Task: estimate the ML-HSE06 result for SrLaAuO3 in C2/m.
Answer: predicted E_gap 3.1 eV

Task: estimate the ML-G0W0 with spin-orbit coupling result for ordered Cs0.75Li0.25F in R-3c.
Answer: predicted E_gap 9.6 eV

Task: estimate the ML-HSE06 result for C14H16Hf2S in P-1.
Answer: predicted E_gap 3.5 eV

Task: estimate the ML-HSE06 result for Na2PdF4 in P21/c.
Answer: predicted E_gap 3.7 eV

Q: What does ML-HSE06 give for UPt2Na2Se4 in C2/m?
A: The predicted E_gap is 0.0 eV.

Q: What does ML-HSE06 give for AgSrSeBr in R-3m?
A: The predicted E_gap is 2.4 eV.

Q: What does ML-HSE06 give for Mg3(AlO3)(CO3)(OH) in C2?
A: The predicted E_gap is 6.4 eV.

Task: estimate the ML-HSE06 result for MoAu3Cl6 in P-31c.
Answer: predicted E_gap 1.7 eV

Task: estimate the ML-HSE06 result for CTaO4 in C2/c.
Answer: predicted E_gap 4.2 eV

Task: estimate the ML-HSE06 result for BiYRb3Sb in R-3m.
Answer: predicted E_gap 1.0 eV

Q: What does ML-GW (G0W0 from r2SCAN) give for In2MgGeN4 in Pc?
A: The predicted E_gap is 2.3 eV.

Q: What does ML-DD-RSH-CAM with spin-orbit coupling give for Li2TiGeO5 in P4/nmm?
A: The predicted E_gap is 7.4 eV.

Q: What does ML-HSE06 give for TiRbCsTeSeS in P-1?
A: The predicted E_gap is 1.9 eV.

Task: estimate the ML-HSE06 result for Na3Te4 in I-43d.
Answer: predicted E_gap 0.0 eV

Q: What does ML-HSE06 give for CdLa2Ca3Te7 in R-3m?
A: The predicted E_gap is 1.4 eV.

Q: What does ML-HSE06 give for Ga2ScCs3Ge6F24 in Pbcm?
A: The predicted E_gap is 5.6 eV.

Q: What does ML-GW (G0W0 from r2SCAN) give for CrLa3N5 in I4/mcm?
A: The predicted E_gap is 1.3 eV.

Task: estimate the ML-HSE06 result for C22H26F2N2O2 in Pccm.
Answer: predicted E_gap 3.9 eV

Q: What does ML-HSE06 give for Ba6Rb2O7 in Pnnm?
A: The predicted E_gap is 3.1 eV.

Task: estimate the ML-HSE06 result for TlMgSb in Pnma.
Answer: predicted E_gap 0.4 eV

Task: estimate the ML-HSE06 result for Hf9Th5Ge2O32 in P1.
Answer: predicted E_gap 5.9 eV

Q: What does ML-HSE06 give for SbNOF6 in F-43m?
A: The predicted E_gap is 4.9 eV.

Q: What does ML-HSE06 give for MoLiPS in P63mc?
A: The predicted E_gap is 1.1 eV.

Task: estimate the ML-HSE06 result for Zr3Cr8Sn4GeTe24 in R3.
Answer: predicted E_gap 0.0 eV

Task: estimate the ML-HSE06 result for C13H10Ag3Sb2NO5 in P-1.
Answer: predicted E_gap 3.1 eV

Task: estimate the ML-HSE06 result for NiCoFe2Sr8N8 in P21/m.
Answer: predicted E_gap 1.0 eV

Task: estimate the ML-HSE06 result for In12Al6Sr5Ba10O42 in P2.
Answer: predicted E_gap 3.1 eV

Task: estimate the ML-HSE06 result for RbIn5Se7S in P4/mnc.
Answer: predicted E_gap 1.9 eV

Task: estimate the ML-HSE06 result for YLi2SiSb3 in C2/m.
Answer: predicted E_gap 0.0 eV

Task: estimate the ML-HSE06 result for Li2CoN in Immm.
Answer: predicted E_gap 0.3 eV

Task: estimate the ML-HSE06 result for Ru2PdBa7O2 in I4/mmm.
Answer: predicted E_gap 0.0 eV

Task: estimate the ML-HSE06 result for Hf3MgC2N2 in R-3m.
Answer: predicted E_gap 0.0 eV